Machine-learning estimates, not calculations

* polar orthorhombic HfO2 (space group Pca2_1), C interstitial neighboring a Cu interstitial (C_i–Cu_i): ML-estimated HSE06 hybrid DFT pairing energy (C_i′′ + Cu_i′ → (C_i-Cu_i)′′′, > 0 is attractive) 0.75 eV